compound & space group & method & result \\
\hline
zirconium iron germanide (ZrFe₃Ge₁₃) & #58 & ML-DFT (r2SCAN) & mean linear thermal expansion at 300 K 11.6 ppm/K \\
ordered CoAl₀.₅Ga₀.₅ & #225 & ML-r2SCAN, quasi-harmonic to first order & mean linear thermal expansion at 300 K by r2SCAN 10.9 10⁻⁶/K \\
scandium aluminum tin oxide (Sc₅AlSn₄O₁₇) & #12 & ML-r2SCAN, quasi-harmonic to first order & mean linear thermal expansion at 300 K by r2SCAN 5.2 10⁻⁶/K \\
cesium sodium yttrium bromide (Cs₂NaYBr₆) & #14 & ML-r2SCAN+rVV10, quasi-harmonic to first order & mean linear thermal expansion at 300 K by r2SCAN 28.9 10⁻⁶/K \\
SiAg₇As₇O₂₃ & #1 & ML-DFT (r2SCAN) & mean linear thermal expansion at 300 K 9.6 ppm/K \\
NaUBi & F-43m & ML-r2SCAN, quasi-harmonic to first order & mean linear thermal expansion at 300 K by r2SCAN 17.9 10⁻⁶/K \\
ordered BaIn₁.₅Al₂.₅ & #115 & ML-r2SCAN, quasi-harmonic to first order & mean linear thermal expansion at 300 K by r2SCAN 15.5 10⁻⁶/K \\
MgCdGe2P4 & I-4 & ML-r2SCAN+rVV10 & mean linear thermal expansion at 300 K 5.0 ppm/K \\
ordered Ba₀.₅Ca₀.₅ZrO₃ & #26 & ML-r2SCAN, quasi-harmonic to first order & mean linear thermal expansion at 300 K by r2SCAN 8.7 10⁻⁶/K \\
LaScBIr3 & P6/mmm & ML-r2SCAN, quasi-harmonic to first order & mean linear thermal expansion at 300 K by r2SCAN 8.7 10⁻⁶/K \\
Y₁₄In₂C₇N₇ & #189 & ML-DFT (r2SCAN) & mean linear thermal expansion at 300 K 8.0 ppm/K \\
Cu₈SiS₆ & #31 & ML-r2SCAN, quasi-harmonic to first order & mean linear thermal expansion at 300 K by r2SCAN 17.0 10⁻⁶/K \\